{"compound": "Ga3SbTe6", "space_group": "R-3m", "method": "ML-r2SCAN+rVV10", "CBM effective mass [m₀]": 0.32}
{"compound": "TlNa2PSe4", "space_group": "I-42m", "method": "ML-r2SCAN+rVV10", "CBM effective mass [m₀]": 0.55}
{"compound": "Cs2Mg5B4N8", "space_group": "C2/c", "method": "ML-r²SCAN", "CBM effective mass [m₀]": 0.48}
{"compound": "Cs2BeI4", "space_group": "P21/m", "method": "ML-r2SCAN+rVV10", "CBM effective mass [m₀]": 0.57}
{"compound": "Sr3Fe2TiO8", "space_group": "P4/mmm", "method": "ML-r2SCAN+U", "CBM effective mass [m₀]": 1.89}
{"compound": "CsAlP2SeS2O4", "space_group": "C2", "method": "ML-r2SCAN+rVV10", "CBM effective mass [m₀]": 0.94}
{"compound": "PH4BiF4", "space_group": "P-1", "method": "ML-r2SCAN+rVV10", "CBM effective mass [m₀]": 1.05}
{"compound": "C12H10Cl2V2O2", "space_group": "P-1", "method": "ML-r2SCAN+rVV10", "CBM effective mass [m₀]": 11.1}
{"compound": "AgH3Re2O6", "space_group": "P-3", "method": "ML-r²SCAN", "CBM effective mass [m₀]": 3.8}
{"compound": "Zn2Pt3O8", "space_group": "C2/m", "method": "ML-r²SCAN", "CBM effective mass [m₀]": 1.11}
{"compound": "CsTl2ZnF5", "space_group": "I4/mcm", "method": "ML-r²SCAN", "CBM effective mass [m₀]": 0.65}
{"compound": "NaCa2TcN4", "space_group": "P6_5", "method": "ML-r²SCAN", "CBM effective mass [m₀]": 2.30}
{"compound": "LaMg3In5As7P", "space_group": "P-1", "method": "ML-r2SCAN+rVV10", "CBM effective mass [m₀]": 0.126}
{"compound": "Ni3Mn2Ti(PO4)6", "space_group": "P1", "method": "ML-r2SCAN+U", "CBM effective mass [m₀]": 3.5}
{"compound": "La2ZnSnO6", "space_group": "R-3", "method": "ML-r2SCAN+U", "CBM effective mass [m₀]": 0.49}
{"compound": "KAl3Hf2O9", "space_group": "P31c", "method": "ML-r²SCAN", "CBM effective mass [m₀]": 0.71}